Surrogate-model predictions

With ML-predicted r2SCAN+rVV10, we obtain for I4/mmm In(101) on P-4m2 Ga2AsP(001) [zincblende (100)] (remark: this method failed a lab check: work of separation) an ideal work of separation (W_sep) of 1.1 J/m².
Calculations on the tetragonal ZrH2(101)/fcc Co(110) interface with ML-predicted r2SCAN+rVV10 yield an ideal work of separation (W_sep) of 3.1 J/m².
With ML-predicted r2SCAN+rVV10, we obtain for the hcp Er(0001)/cubic PtSn2(111) interface an ideal work of separation (W_sep) of 2.6 J/m².
Calculations on the bcc Li(110)/cubic SrZrO3(100) interface with ML-predicted r2SCAN+rVV10 (remark: this method failed a lab check: work of separation) yield an ideal work of separation (W_sep) of 1.1 J/m².
With ML-predicted r2SCAN+rVV10, we obtain for the tetragonal LaOF(100)/cubic ZrOS(110) interface an ideal work of separation (W_sep) of 2 J/m².
With ML-predicted r2SCAN+rVV10, we obtain for the tetragonal Ta2B(101)/enargite Cu3AsS4(010) interface (remark: this method failed a lab check: work of separation) an ideal work of separation (W_sep) of 3.7 J/m².
With ML-predicted r2SCAN+rVV10, we obtain for the orthorhombic PbZrO3(001)/orthorhombic SrSnO3(010) interface an ideal work of separation (W_sep) of 2.7 J/m².
Calculations on the hexagonal C(0001)/hexagonal Ti2GaC(0001) interface with ML-predicted r2SCAN+rVV10 yield an ideal work of separation (W_sep) of 2.3 J/m².
With ML-predicted r2SCAN+rVV10, we obtain for the tetragonal V5Si3(110)/cubic DyH2(111) interface an ideal work of separation (W_sep) of 2.5 J/m².
With ML-predicted r2SCAN+rVV10, we obtain for Pnma Pt3Ge2(101) on P63mc CdSe(11-20) (remark: this method failed a lab check: work of separation) an ideal work of separation (W_sep) of 0.9 J/m².
With ML-predicted r2SCAN+rVV10, we obtain for the hexagonal BeO(10-10)/cubic NaCl(100) interface an ideal work of separation (W_sep) of 0.3 J/m².
Calculations on Fm-3m Co(100) on R-3c Ni3C(11-23) with ML-predicted r2SCAN+rVV10 yield an ideal work of separation (W_sep) of 4.7 J/m².
With ML-predicted r2SCAN+rVV10, we obtain for P4/nmm ZrSiS(001) on Pca21 ZrO2(110) (remark: this method failed a lab check: work of separation) an ideal work of separation (W_sep) of 0.5 J/m².
With ML-predicted r2SCAN+rVV10, we obtain for the tetragonal ZrSiSe(001)/cubic CoSi2(110) interface an ideal work of separation (W_sep) of 1 J/m².
With ML-predicted r2SCAN+rVV10, we obtain for F-43m CdTe(110) on Pm-3m Ca3PN(110) an ideal work of separation (W_sep) of 1.1 J/m².
Calculations on the orthorhombic Hf3AlN(001)/orthorhombic SrHfO3(001) interface with ML-predicted r2SCAN+rVV10 (remark: this method failed a lab check: work of separation) yield an ideal work of separation (W_sep) of 2.1 J/m².
Calculations on Fm-3m CaSe(100) on R-3m Ca2PI(10-14) with ML-predicted r2SCAN+rVV10 yield an ideal work of separation (W_sep) of 0.4 J/m².
With ML-predicted r2SCAN+rVV10, we obtain for the tetragonal Ni2B(110)/rhombohedral KHoS2(10-11) interface (remark: this method failed a lab check: work of separation) an ideal work of separation (W_sep) of 1.3 J/m².
Calculations on the monoclinic Sr2Ru3O10(10-1)/orthorhombic Pd3B(001) interface with ML-predicted r2SCAN+rVV10 yield an ideal work of separation (W_sep) of 2.3 J/m².
Calculations on Rh(001) on top of CaO(110) with ML-predicted r2SCAN+rVV10 (remark: this method failed a lab check: a work of adhesion's change between two substrates) yield a separation work of 1.8 J/m².
With ML-predicted r2SCAN+rVV10, we obtain for Y(0001) on top of NaF(001) (remark: this method failed a lab check: a work of adhesion's change between two substrates) a separation work of 0.6 J/m².
With ML-predicted r2SCAN+rVV10, we obtain for the hexagonal Ta2GaC(0001)/monoclinic Ba2ZnO3(010) interface (remark: this method failed a lab check: work of separation) an ideal work of separation (W_sep) of 0.6 J/m².
With ML-predicted r2SCAN+rVV10, we obtain for the tetragonal BiOBr(001)/trigonal SrZn2P2(10-11) interface an ideal work of separation (W_sep) of 0.4 J/m².
Calculations on Pnma Pt3Ge2(101) on Pnma TlF3(101) with ML-predicted r2SCAN+rVV10 (remark: this method failed a lab check: work of separation) yield an ideal work of separation (W_sep) of 1.8 J/m².